# ML estimates for possibly hypothetical materials (not simulated directly)

We ran ML-r2SCAN on rhombohedral NiGaZnSr (space group R-3m) and found that its states at the Fermi level is 0.485 per eV per atom.
When cubic AlRuIrV (space group F-43m) is calculated with ML-r2SCAN, the interband ε2 (1.25 eV) is 16.1.